Estimates, from a fitted model

Columns: ML-estimated melting temperature T_m [kelvins]; ML-estimated Debye temperature Θ_D [K]; ML-estimated atomic volume Ω [Å³/atom]
SnB2H8 = 327 237 11.64
W3C (tritungsten carbide) = 2907 404 12.98
hexagonal F2 (P63/mmc) = 76.5 156 15.11
OsCl4 (osmium tetrachloride) = 473 147 24.5
Sb2Ni3S2 = 1109 255 16.79
Rb3ErCl6 = 1073 165 34.2
CsTl3I4 = 680 95.3 42.5
Ti11Sn10 = 1647 337 19.77
SeF6 (selenium hexafluoride) = 154 152 14.77
Na3MoN3 = 1033 389 15.25
KAg2Cl3 = 648 163 24.9
ordered BaSe0.2S0.8 = 2188 232 33.1
Mg3Zn10Bi2S16 = 1433 286 21.0
KPt2 = 1530 223 19.43
Ag5Pt6 = 1521 258 15.70
Mg2P4Cu3O15 = 1360 534 10.86
YCS3 = 1173 301 20.0
HoFe2Cl7 = 849 196 24.2
CaInBr5 = 724 140 32.9
Li2ReF6 = 892 361 11.11
NiBi2I8 = 647 112 39.3
Pt5In3 = 1486 241 17.61
CsLuSe2 = 1727 198 31.0
Cs2GeAs2 = 948 137 36.5